These calculated values have been blurred a little, so none is exact

formula	symmetry	system	functional	remark	result
baddeleyite (zirconium(IV) oxide)	-	defect pair of a Sr-for-Zr substitution and an Y-for-Zr substitution	approximate HSE06	the host may rearrange around Sr_Zr–Y_Zr(-1); the host may rearrange around Sr_Zr(0)	association energy for (Sr_Zr-Y_Zr)[−] from Sr_Zr[0] + Y_Zr[−] (> 0 is attractive) 0.3 eV
monoclinic HfO2	P21/c	Zr on Hf's site next to Zr on Hf's site	approximate HSE06	-	association energy for (Zr_Hf-Zr_Hf)[0] from Zr_Hf[0] + Zr_Hf[0] (> 0 is attractive) -0.06 eV
diamond cubic elemental silicon	Fd-3m, #227	defect pair of substitutional In and a Ni interstitial defect	approximate HSE06	-	association energy for (In_Si-Ni_i)[0] from In_Si[0] + Ni_i[0] (> 0 is attractive) 0.5 eV
4H-SiC	P63mc	Si on C's site next to interstitial O	approximate HSE06	-	association energy for (Si_C-O_i)[0] from Si_C[0] + O_i[0] (> 0 is attractive) 0.73 eV
beta-gallium sesquioxide	C2/m, #12	defect pair of a Mg-for-Ga substitution and interstitial Ga	approximate HSE06	-	association energy for EF = Ev + Eg/2 (> 0 is attractive) 1.64 eV
beta-Si3N4	P63/m	Ge on Si's site next to Mg on Si's site	approximate HSE06	-	association energy for neutral pair from neutral constituents (> 0 is attractive) 0.43 eV